About these data: all values are estimated by a machine-learned model of the named method and are neither calculated nor measured. Some random noise has been added.

In this work, the relaxed work of separation (impurity left on the energetically preferred surface) for the Co(0001)/ZrO2(-111) (baddeleyite structure) boundary decorated with 13.5 atoms/nm² of F (remark: this method failed a lab check: a work of adhesion's change between two substrates) at the ML-estimated r2SCAN+rVV10 level is about 0.99 J/m².
Applied to ZrO2(100) (polar orthorhombic hafnia structure) covered first with 6.5 B atoms per square nanometre and then with Ni(111) (remark: not checked against measurements), ML-estimated r2SCAN gives the interfacial work of separation (both surfaces relaxed, impurity retained by the one that binds it more strongly) as 1.67 J/m2.
Our ML-estimated r2SCAN+rVV10 estimate of the relaxed work of separation for Ag(111) deposited over Mg impurities at 1.2e15 cm⁻² on rhombohedral perovskite-type LaAlO3(10-14) (remark: this method failed a lab check: a work of adhesion's change between two substrates) is 1.6 J/m2.
The ML-estimated r2SCAN functional places the work of adhesion (energy per area to part the interface into relaxed surfaces, leaving the impurity where the energy is lower) for an interface holding an amount of C equivalent to 0.56 ML between Rh(111) and fluorite-type ThO2(111) (remark: not checked against measurements) at about 1.36 J/m².
If you need the relaxed film-substrate work of separation for a film of Ga(010) on fluorite-type NiSi2(110) with O at an areal density of 5.9 nm^-2 at the interface (remark: not checked against measurements), ML-estimated r2SCAN gives 0.89 J/m2.
Evaluating the film-substrate work of separation (including relaxation, with the impurity remaining on the surface where it is more stable) for a layer of Rh(001) on a substrate of A-type sesquioxide-type La2O3(0001) with an amount of Cl equivalent to 0.93 ML sandwiched between them (remark: not checked against measurements) with ML-estimated r2SCAN gives about 1.13 J/m².
Note that the ML-estimated r2SCAN relaxed work of separation (impurity left on the energetically preferred surface) for the Co(0001)/Al-ended Ti2AlN(0001) (211 MAX structure) junction incorporating B at a dose of 2.9e14 cm^-2 (remark: not checked against measurements) is 4.61 J/m².
What does ML-estimated r2SCAN+rVV10 give for the relaxed separation work of the Sn(100)/wurtzite-type GaN(10-10) boundary decorated with a sheet density of 7.0e14 B atoms per cm² (remark: this method failed its lab check)? 1.2 J/m2.
For reference, the ML-estimated r2SCAN relaxed separation work (lower of the values for leaving the impurity on the film or on the substrate) for Cr(110) in contact with rock salt-type MgO(001) across an interface containing Zr at 8.8 atoms per nm² (remark: not checked against measurements) is 0.9 J/m2.
The ML-estimated r2SCAN data give the separation energy per unit area (after relaxation, impurity kept on the side that minimizes the energy) for TiN(001) on TaN(10-11) (ε-TaN structure) with 3.6e14 atoms/cm² of F where the two meet (remark: not checked against measurements) as 0.5 J/m².
For a system consisting of the Ga(010)/SiC(11-20) (4H structure) stack with a sheet density of 1.0e15 S atoms per cm² between the layers (remark: this method failed its lab check), the ML-estimated r2SCAN+rVV10 relaxed work of separation is 1.2 J/m2.
The entry for the In(101)/β-YF3-type YF3(111) stack with 0.38 ML of P between the layers (remark: this method failed a lab check: a work of adhesion's change between two substrates) records the ML-estimated r2SCAN+rVV10 interfacial work of separation as about 0.4 J/m².
Note that the ML-estimated r2SCAN+rVV10 relaxed work of separation for the Ni(111)/Ta-ended TaN(0001) (ε-TaN structure) interface with an amount of S equivalent to 1/3 ML (remark: this method has passed no lab check, and failed one on pairs that react) is 2.42 J/m2.
For the relaxed work of separation (cost per unit area of detaching the film, with the impurity on the more favourable face) for an overlayer of Pb(001) on Ta-ended aluminium diboride-type TaB2(0001) with a sheet density of 4.0e14 S atoms per cm² at the buried interface (remark: this method has passed no lab check, and failed one on pairs that react), the ML-estimated r2SCAN+rVV10 value is about 1.3 J/m2.
Using ML-estimated r2SCAN+rVV10, we find that the work of separation (relaxed, with the impurity staying on whichever surface gives the lower energy) for a layer of Bi(0001) on a substrate of Ta-ended TaB2(0001) (aluminium diboride structure) with 13.7 atoms of C per square nanometre sandwiched between them (remark: this method has passed no lab check, and failed one on pairs that react) is 0.6 J/m².
Going by ML-estimated r2SCAN, the relaxed separation work (lower of the values for leaving the impurity on the film or on the substrate) for the Au(001)/Y2SiO5(-111) (X2 oxyorthosilicate structure) junction incorporating Cr at an areal density of 13.2 nm^-2 (remark: not checked against measurements) should be about 1.1 J/m².
For reference, the ML-estimated r2SCAN+rVV10 relaxed separation work for a layer of NiAl(110) on a substrate of WB(110) (α-MoB structure) with 10.7 O atoms per square nanometre sandwiched between them (remark: this method has passed no lab check, and failed one on pairs that react) is about 0.5 J/m².
Within the ML-estimated r2SCAN+rVV10 approximation, the relaxed work of separation for Sn(100)/anti-anatase-type Mo2N(100) with F at 0.70 monolayer coverage between film and substrate (remark: this method has passed no lab check, and failed one on pairs that react) takes the value 0.8 J/m².
